Learned estimates of DFT results for materials that may not exist (not first-principles results)

ML-r²SCAN gives BaLiSbS3 [Cmcm] (at 300 K) an upper cut-off frequency enclosing 90% of the integrated spectral thermal conductivity κ(ω) of 166 cm-1. ML-r2SCAN+U gives RbOsO(P2O7) [P21/c] a ZPE of 88 meV/atom. ML-r2SCANh gives Ce23ScGe2O40 [P1] an estimated band gap with SOC of 1.30 eV. ML-r²SCAN gives CaMnZn3 [Cmcm] a largest spin magnetic moment in an atom-centered sphere of 3.85 Bohr magnetons. ML-r²SCAN predicts that Hf6Zr2VIr9Pd4 [P1] has a color coordinate L* of 76.6. ML-r2SCAN+rVV10 predicts that KSrBr3 [Pm-3m] has an estimated dE_g/d ln V of -1.53 eV. ML-r²SCAN gives La4Ga2AuIn [P-3m1] a C33 of 84 GPa. ML-r2SCAN+rVV10 shifted to the HSE06 gap gives Sr3Be3Sb2PbS10 [Pm] a V-number of 9.0.